Machine-learning estimates for possibly hypothetical materials (not simulated directly):

Compound & Space group & Case & Method & Remark & Result \\
\hline
Pt$_2$IrNi & Cmmm & (010)-oriented surface & ML-r2SCAN & - & adsorption energy of S by r2SCAN -1.74 eV \\
Ta$_2$Sc$_3$RbTe$_2$O$_{16}$ & P2/c & - & ML-r2SCAN & - & hole mass 6.6 m_e \\
Ti9NbIr3Ru3 & Cmcm & (001) surface & ML-r2SCAN & - & adsorption energy of NH3 by r2SCAN -1.34 eV \\
CrPdF$_6$ & P$\bar{1}$ & - & ML-HSE06 & - & estimated band gap 2.24 eV \\
InCu$_3$O$_3$ & I4$_1$32 & neutral O monovacancy, O-rich & ML-r2SCAN & - & defect formation energy 3.06 eV \\
CuPd(110)/SrO-terminated SrTiO$_3$(001) & - & - & ML-r²SCAN+rVV10 & this method failed a lab check & work of separation 1.02 J/m² \\
BeB2S4 & I-4 & - & ML-HSE06+D3 & - & estimated band gap 3.35 eV \\
In2SbP & P-4m2 & interstitial P, in the growth that favours it most & ML-r²SCAN+rVV10 with HSE06 band edges & further charges may be stable & formation energy with Fermi level in mid gap 2.33 eV \\
AuIrNb$_6$ & Cmcm & - & ML-r2SCAN & - & estimated band gap 0.00 eV \\
BaCuInS3 & Pna21 & (120) surface, from the bulk band edges & ML-r²SCAN+rVV10 & - & ionization energy 4.48 eV \\
Cmcm InI(111) on P63/mmc BN(0001) & - & - & ML-r²SCAN+rVV10 with HSE06 band edges & - & valence offset (film less substrate) 2.07 eV \\
Y$_5$Sn$_3$ contact to GaN(000$\bar{1}$) & - & - & ML-r²SCAN with HSE06 band edges & this method failed a lab check & electron barrier 0.69 eV \\